However they are worded, all statements below give machine-learned estimates of the named method's results, not calculations or measurements. Some random noise has been added.

Estimated E_b for neutral pair from neutral constituents (isolated defects minus complex) for the Cl-Be pair (Cl(i)–Be(C)) in C (Fd-3m, #227) (ML-predicted HSE06): 6.6 eV.
For an extra Co atom between lattice sites at the interface between ZrW2 and Si(001) (remark: an idealized interface), the ML-predicted r²SCAN dopant segregation energy (positive if the dopant prefers the semiconductor interior to every interface site) is -2.30 eV.
As for a defect pair of vanadium at an interstitial site and Re on the Al site in theta-aluminum(III) oxide, the pair binding energy (neutral pair from neutral constituents, isolated defects minus complex) with ML-predicted HSE06 comes out at 3.3 eV.
The ML-predicted HSE06 functional places the binding energy (neutral pair from neutral constituents, positive = bound) for C on O's site next to Si on Be's site in wurtzite BeO (P63mc) at about 5.6 eV.
Density functional theory with ML-predicted r²SCAN puts the solute segregation energy (energy with the dopant at its preferred interface site less that with it in the semiconductor) for Ge at a site normally held by Si at the buried interface of ScGe-covered Si(001) (remark: an idealized interface) at -0.2 eV.
Property: relaxed work of separation; system: the Cu(111)/N-terminated tungsten carbide-structured TaN(0001) stack with 5.8 Cl atoms per square nanometre between the layers (remark: this method has passed no lab check, and failed one on pairs that react); ML-predicted r2SCAN+rVV10 value: about 0.3 J/m^2.
In ML-predicted HSE06, the binding energy of the complex for neutral defects (positive = bound) associated with F on Si's site next to Se on Si's site in zinc-blende SiGe (F-43m, an ordered alloy) is about 1.2 eV.
Evaluating the relaxed work of adhesion for In(101) on LiF(001) with 12.7 atoms/nm² of S between them (remark: this method failed a lab check: a work of adhesion's change between two substrates) with ML-predicted r2SCAN+rVV10 gives 0.5 J/m^2.
If you need the E_b (positive = bound) for neutral defects for a nearest-neighbor Hfᵢ–P_C pair in C (Fd3̄m), ML-predicted HSE06 gives about 2.16 eV.
Checked the ML-predicted HSE06 binding energy (positive if they attract) (between neutral defects) for a Ta–Na defect pair (Ta(N)–Naᵢ) in sinoite (Si₂N₂O) and got 0.3 eV.
With ML-predicted HSE06, the binding energy (neutral pair from neutral constituents, isolated defects minus complex) for a substitutional O impurity at the Se site paired with interstitial O (O$_\text{Se}$–O$_\text{i}$) in zinc-blende ZnSe (F$\bar{4}$3m) is 0.7 eV.
The short answer is that the ML-predicted r²SCAN dopant segregation energy for the As_Si substitutional defect at the junction of Cr3Ga (relaxed from COD 1524415) and Si(110) (remark: an idealized interface) is -0.8 eV.
The table lists the ML-predicted r²SCAN segregation energy (minimum dopant energy over interface sites minus its energy within the semiconductor) for interstitial O at the Ge(001) face beneath a layer of CoSi2 (remark: an idealized interface) as -2.1 eV.
[ML-predicted HSE06] The full dissociation energy (cost of separating the cluster into a vacancy and individual dopants, all neutral) for a vacancy decorated with one Sb and one P on adjacent substitutional sites in α-germanium is 2.7 eV.
The ML-predicted HSE06 result for the E_bind for neutral pair from neutral constituents (positive means attraction) of lanthanum at the titanium position neighboring a titanium vacancy in anatase TiO2 is 1.3 eV.
With ML-predicted r²SCAN, the work of separation after relaxation for Bi(0001) in contact with Ta2Si(101) across an interface containing 2.29 ML of Mn (remark: not checked against measurements) is 2.39 J/m^2.
For a complex of a substitutional strontium dopant and a copper interstitial defect (Sr$_\text{Ge}$–Cu$_\text{i}$) in Ge, we find the ML-predicted HSE06 binding energy (positive if they attract) (between neutral defects) to be about 2.1 eV.
